Surrogate-model predictions

holmium(0001) on top of rhodium silicide (110); surrogate r²SCAN+rVV10; work of interfacial separation 3.59 J/m²
Nb3Se4(10-10) on top of indium monoselenide (0001) [P-6m2]; surrogate r²SCAN+rVV10 (remark: this method failed a lab check: work of separation); work of interfacial separation 0.64 J/m²
zirconium nitride (100) on top of Pt5Se4(001); surrogate r²SCAN+rVV10; work of interfacial separation 2.04 J/m²
Pm(0001) on top of dititanium nitride (111); surrogate r²SCAN+rVV10; work of interfacial separation 2.8 J/m²
Pm-3m ScPd3(100) on R32 Ni3S2(10-11); surrogate r²SCAN+rVV10; work of interfacial separation 2.71 J/m²
tetragonal zirconia(001) on top of indium tantalate (110); surrogate r²SCAN+rVV10; work of interfacial separation 1.48 J/m²
Fm-3m Pd(110) on Pnma Sb2Se3(100); surrogate r²SCAN+rVV10 (remark: this method failed a lab check: work of separation); work of interfacial separation 2.12 J/m²
LaMg3(110) on top of Nb3Au(110); surrogate r²SCAN+rVV10; work of interfacial separation 3.16 J/m²